Machine-learning estimates, not calculations

Interstitial Ni atoms, q = +1 in AlAs in F-43m (zinc-blende) was studied in ML-r2SCAN, where its energy barrier for diffusion (excluding formation) equals 0.38 eV.
Within surrogate r2SCAN, interstitial Hf diffusion in GaSb in F-43m (zinc-blende, charge +1) is found to have an activation energy for migration of 1.67 eV.
Within surrogate r2SCAN, Ru migration by the interstitial mechanism in LiTaO3 in R3c (rhombohedral, charge +2) is found to have a migration energy of 2.2 eV.
The Mg_Zr–V_Zr complex in rock-salt ZrN was studied in estimated r2SCAN, where its migration barrier equals 3.53 eV.
P on the O site paired with a O vacancy with charge +1 in TiO2 (rutile) was studied in surrogate HSE06, where its migration barrier equals 1.86 eV.
Sr on interstitial sites carrying total charge +2 in Y3Al5O12 (garnet) was studied in ML-estimated HSE06, where its migration barrier equals 1.01 eV.
Within ML-estimated HSE06, interstitial W atoms with charge 0 in Cu2O in Pn-3m (cuprite) is found to have a diffusion barrier of 0.96 eV.
As_i in charge state -1 in zinc-blende ZnTe was studied in estimated HSE06, where its migration barrier equals 0.61 eV.
Fe_i in the +2 charge state in litharge-type SnO was studied in surrogate r2SCAN, where its migration enthalpy equals 0.69 eV.
Within surrogate HSE06, Ga_i carrying total charge -1 in Al2O3 (θ-phase) is found to have a migration barrier of 0.62 eV.
The interstitial Mg atom in the +2 charge state in tetragonal ZrO2 was studied in ML-estimated r2SCAN, where its rate-limiting migration barrier equals 2.08 eV.
Within ML-predicted HSE06, vacancy-assisted C on O sites (with V_O) [+2] in BeO in P63mc (wurtzite) is found to have a migration barrier of 2.87 eV.
Interstitial Pt atoms in the 0 charge state in InP in F-43m (zinc-blende) was studied in ML-estimated r2SCAN, where its energy barrier for diffusion (excluding formation) equals 0.7 eV.
Within ML-predicted HSE06, Ta_int(+3) in SiGe, ordered as zinc blende (the real alloy is random) is found to have a rate-limiting migration barrier of 1.88 eV.
Interstitial As diffusion in In2O3 in Ia-3 (bixbyite, charge +1) was studied in ML-estimated r2SCAN, where its energy barrier for diffusion (excluding formation) equals 1.21 eV.
Within estimated HSE06, interstitial Pd diffusion in BN in P63/mmc (hexagonal, charge +1) is found to have a migration barrier of 0.25 eV.